Estimates, from a fitted model

# ML-estimated mean atomic volume [Å³]; ML-estimated indentation hardness [HV]; ML-estimated highest phonon frequency [meV]
Ag2HfRb2Te4 (#21) = 34.3 158 25.3
Ga2Pt2Rh = 14.61 456 31.4
Te8W = 31.4 111 26.6
Ga2Er3 = 24.8 328 23.8
O3PdSm = 12.34 902 73.3
As2H6C5O11 = 10.94 215 373
RbLi2InO3 = 13.53 352 79.1
CuFKS = 19.20 130 51.1
YGe10Fe2 = 17.10 629 34.4
CeOY3 = 24.9 214 38.6
Be2La2O7Si = 11.79 1078 128
Nb9Se26Tl = 23.0 254 39.2
CoO9Pb3Ta2 = 13.30 590 99.8
CdH7C2PO8 = 9.52 153 398
GeNb2 = 16.81 1006 37.4
Mn5Mo2O28P8 = 12.33 702 151
CoTe3Br = 27.4 181 30.1
AlBa2Pt2 (#43) = 26.2 346 35.2
ZnH4CNO = 9.37 206 380
O27Tb9Ti7 = 11.81 1028 92.4
O14SeTe4Tm2 = 14.54 416 107
Ca4GaN3O = 15.24 734 89.8
Pt15S2 = 14.96 173 32.8
Zr0.4Ti0.6O2 = 11.06 960 100
Ag3SmSi2O7 (P63/mcm) = 13.42 514 121
H2LiO8P2Sc = 11.02 562 258
Pt2SnTb2 = 21.7 511 22.6
Li2CuH6C2O9 = 9.18 273 425
Ru2B2C10Br2O11 = 17.48 385 276
Ca2F2Mg5O22Ti8 = 10.72 913 102
AsPd2Ti = 15.05 383 31.1
Na2MnGeO4 (Pc) = 13.83 379 95.2